Estimates, from a fitted model

For each compound: ML-estimated thermal expansion coefficient [10⁻⁶ K⁻¹]; ML-estimated bulk modulus [GPa]; ML-estimated melting temperature [K]; ML-estimated volume per atom [Å³]
VC₀.₈₆N₀.₁₄, 8.2, 270, 2583, 9.36
Sr2Te3O8 (C2/c), 16.2, 39, 1241, 17.23
ErAl₁₃, 17.4, 78, 1037, 17.78
NaLu(WO₄)₂, 10.1, 120, 1523, 12.21
NaSc₃Ge₂O₉, 7.7, 130, 1811, 12.36
Sr₀.₆₇Ca₀.₃₃CO₃, 20.6, 66, 1312, 12.56
LaPdZn, 15.5, 73, 1205, 21.8
KNd(MoO₄)₂, 13.3, 65, 1440, 14.86
LiBrO₃, 43.2, 30, 567, 13.27
La4Cu12S13 (I-43m), 14.2, 78, 1408, 18.40
Al₄GeO₄, 5.7, 110, 1675, 14.22
Mo₀.₅₁V₀.₄₉, 7.4, 220, 2359, 14.57
NaZr₂GdO₆, 9.0, 150, 2311, 13.03
Ru₂WO₆, 6.0, 260, 1781, 10.75
cubic CsFeO₂, 13.6, 62, 1570, 18.65
LiDyH₂Y₂SO₉, 11.6, 100, 1391, 11.23
MgSiTe₃, 14.0, 30, 1016, 30.1
Sc₀.₉₇Yb₀.₀₃BO₃, 4.3, 170, 1934, 10.14
Sn2Mo, 12.6, 120, 1492, 20.5
Na₀.₉₈Fe₀.₃₃Co₀.₆₇O₂, 10.9, 140, 1508, 10.00
Ba₄MgC₄N₈Cl₂, 17.9, 52, 1299, 17.32
Mg₀.₈₅Sn₀.₁₅O, 11.4, 130, 2088, 10.49
Li0.94Ni0.94Ge0.06O2, 12.3, 110, 1412, 9.37
K2YZr2FeO8, 9.8, 120, 1844, 13.91
GaAlB₁.₈Yb₀.₂O₆, 5.9, 190, 1619, 8.78
Zr₂SCl, 11.6, 90, 1610, 20.1
Co0.07Ag0.93 (Fm-3m), 19.2, 100, 1073, 16.81
S6.8Ir0.2Ta13, 8.2, 170, 2220, 17.55
Fe₂Si₀.₀₂₀₄C₀.₁₈₃₆N₀.₆₃₆, 15.4, 180, 1296, 9.98
Sr2Cu3Ge6, 16.1, 73, 1054, 19.61
Yb₂Zr₂O₇, 8.3, 180, 2542, 12.62
dimagnesium carbide (Mg₂C) (#162), 10.8, 100, 1798, 13.59